In place of calculations or measurements, all entries below give a machine-learned model's estimate of what the named method would yield. Some random noise has been added.

Note that the estimated r2SCAN meta-GGA bulk-to-interface transfer energy (dopant energy at the best interface site minus that in the semiconductor) for the Co interstitial at the boundary between Si(110) and a film of HfZn2 (remark: an idealized interface) is -2.1 eV.
The minimum segregation energy (interface minus semiconductor interior, at the most favourable site) obtained with estimated r2SCAN meta-GGA for an interface between Ni3Ge and Si(110) containing an interstitial Na atom (remark: an idealized interface) is -1.7 eV.
The estimated r2SCAN meta-GGA data give the interface segregation energy (lowest-energy interface site minus semiconductor bulk site) for an interstitial Co atom at the Ge(110) face beneath a layer of Yb (fcc) (remark: an idealized interface) as -1.5 eV.
With exchange and correlation described by estimated r2SCAN meta-GGA, the interfacial segregation energy (energy at the preferred interface site, taking the semiconductor interior as zero) for Au at an interstitial site at an interface site in the TiAl/SiGe(110) stack (remark: an idealized interface) is about -2.4 eV.
Evaluating the segregation energy (negative when the best interface site is more stable than a site inside the semiconductor) for interstitial Ru at the plane of contact between a-Sc2O3 and Si3Ge(001) (remark: an idealized interface; a learned potential made the glass) with estimated r2SCAN meta-GGA gives -1.3 eV.
Going by estimated r2SCAN meta-GGA, the segregation energy (dopant energy at the best interface site minus that inside the semiconductor) for C substituting for Si at the plane of contact between a-Al2Hf2O7 and Si(001) (remark: an idealized interface; a learned potential made the glass) should be -0.90 eV.
Q: What is the estimated r2SCAN meta-GGA dopant segregation energy (positive if the dopant prefers the semiconductor interior to every interface site) for the IrSn2 (relaxed from COD 9009019)/Si(110) interface with As at a site normally held by Si (remark: an idealized interface)? A: -0.59 eV.
The estimated r2SCAN meta-GGA functional places the bulk-to-interface transfer energy (dopant energy at the best interface site minus that in the semiconductor) for an interstitial Cu atom at the junction of Ti3Au and Si(001) (remark: an idealized interface) at -1.5 eV.
Our estimated r2SCAN meta-GGA estimate of the segregation energy (best interface site versus semiconductor bulk, negative values favour pile-up) for the Zn-on-Ge substitution at the boundary between Ge(111) and a film of YRh5 (remark: an idealized interface) is about -1.0 eV.
Modelling the ZrW2 (relaxed from COD 1540828)/Si(110) interface with one Co atom in an interstitial position (remark: an idealized interface) with estimated r2SCAN meta-GGA, one finds that the interface segregation energy is -1.96 eV.
Within estimated r2SCAN meta-GGA, the interfacial segregation energy for the Cu (fcc)/Si(111) heterointerface hosting one Al atom in an interstitial position (remark: an idealized interface) comes to -1.09 eV.
If estimated r2SCAN meta-GGA is used for P substituting for Ge at the interface between TaGe2 (CrSi2 type) and Ge(111) (remark: an idealized interface), the resulting best-site segregation energy (interface minus semiconductor interior) is -1.7 eV.
Next is Te on a host lattice site sitting between the Rh film and the SiGe(001) surface (remark: an idealized interface), where estimated r2SCAN meta-GGA puts the segregation energy (dopant energy at the best interface site minus that inside the semiconductor) at -2.2 eV.
The short answer is that the estimated r2SCAN meta-GGA segregation energy (energy change on moving the dopant from inside the semiconductor to its most stable interface site) for a single C atom replacing Si at an interface site in the Ca (fcc)/Si(001) stack (remark: an idealized interface) is -0.3 eV.
